Estimates, from a fitted model

Columns: ML-estimated thermal conductivity λ [W/(m K)]; ML-estimated shear modulus [gigapascals]; ML-estimated enthalpy of formation [eV/at.]; ML-estimated melting point [K]
Tb₅Zr₂B₉O₂₅: 2.73 68 -3.29 1800
PrInSb2: 12.3 28.9 -0.75 1300
Cd₀.₃₆Mn₀.₆₄Te: 1.75 13.6 -0.50 1200
Be₂Ag₃I₃Br₄: 0.332 6.3 -0.73 610
P0.93Sb0.07: 6.5 23.2 -0.02 860
AgAl₁₀Os₂: 8.5 68 -0.32 1400
SOF2: 1.44 3.64 -1.56 160
FeLa₂S₄: 1.35 31.9 -1.94 1800
YbMg₂Si₂: 5.2 41.4 -0.44 1500
Al₀.₉₅Si₀.₀₅Ni: 66 74 -0.65 1800
Ba(CoO₂)₂: 3.88 37.2 -1.87 1800
Ag₇Al₅Te: 27.0 31.3 -0.13 1100
BaAl3GaHgO8: 2.14 39.6 -2.78 1700
TlHg₃Se₃: 0.280 9.9 -0.25 710
Ce₀.₀₁Yb₀.₉₉Ru₂Si₂: 16.5 68 -0.83 2000
Sc₁.₀₅Yb₀.₉₅Si₂O₇: 4.99 70 -3.51 2200
Gd₂.₈₃Pb₀.₁₇Fe₅O₁₂: 3.88 68 -2.49 1800
F-43m InGa: 64 10.1 -0.03 340
Cu₃NbS₀.₉₃Se₃.₀₇: 2.63 25.0 -0.61 1300
Ca₆Nd₂MgV₄O₂₀: 2.28 44.9 -3.16 1700
CaCd₂Bi₂: 1.30 16.4 -0.39 850
KAg₉Te₅: 0.211 11.9 -0.23 1100
ZnI₀.₀₂₄O₀.₉₇₆: 20.9 43.0 -1.80 2100
Ge6O7F10: 6.1 40.9 -2.35 890